Estimates, from a fitted model

Columns: ML-estimated a lattice parameter [ångströms]; ML-estimated melting temperature [kelvins]; ML-estimated ΔH_f [eV atom⁻¹]
cubic Zr3Au0.7Rh0.3 [#223] | 5.864, 1707, -0.45
cubic Cu0.67Ni0.33Rh2S4 [#227] | 10.17, 1372, -0.53
cubic NaPd2Sn [#225] | 6.71, 1282, -0.53
rhombohedral RbMnF6 [#148] | 7.18, 564, -2.43
tetragonal Sb4AgO6 [#123] | 7.20, 938, -1.25
hexagonal Tm0.7Ho0.3Co3B2 [#191] | 5.514, 1943, -0.50
Li3Ru [P63/mmc] | 4.443, 735, 0.08
hexagonal ordered Rb0.125Li0.875Si [#186] | 10.44, 916, -0.18
cubic Mn0.299Fe2.2661Ga0.3999O4 [#227] | 8.68, 1696, -1.81
hexagonal NdInP [#191] | 4.362, 1502, -1.04
BaHIO [P63mc] | 5.036, 941, -2.05
rhombohedral CoC0.98Nb0.02O3 [#167] | 4.738, 1311, -1.51
hexagonal Cs3TaF8 [#186] | 7.49, 834, -3.36
rhombohedral Cs2CoNiF6 [#166] | 6.61, 1127, -2.60
tetragonal Zn0.92Fe0.08Cu2GeSe4 [#121] | 5.639, 1084, -0.44
rhombohedral Fe6SO12 [#148] | 7.33, 1432, -1.68
hexagonal GdNb6In6 [#191] | 7.09, 1741, -0.24
cubic YbMgNiH4 [#198] | 6.54, 1018, -0.47
hexagonal Ba6Dy2Zr4O17 [#194] | 5.693, 2614, -3.63
rhombohedral Cl2Fe3Zr2 [#160] | 7.07, 1436, -0.83
tetragonal CeRu4B1.2Si2.8 [#142] | 8.17, 2021, -0.72
tetragonal CaFBr0.56I0.44 [#129] | 4.091, 1129, -3.18
Li2HgO2 [I4/mmm] | 3.282, 1095, -1.48
Mg2MnH6 [Fm-3m] | 6.223, 1119, -0.27
cubic C0.7Si0.3 [#227] | 4.850, 2507, -0.05
trigonal CaLiO4N [#159] | 6.045, 934, -1.76
rhombohedral Y3SiS2N3 [#148] | 7.36, 2060, -1.93
Ga2Fe3Si3O12 [Ia-3d] | 11.71, 1647, -2.43
tetragonal Pr2WC2 [#136] | 6.85, 2109, -0.37
tetragonal RhMn2Ge2 [#139] | 4.247, 1382, -0.33
Si2SrTb2 [P4/mbm] | 7.10, 1830, -0.71
cubic SiPdS [#198] | 5.499, 1320, -0.61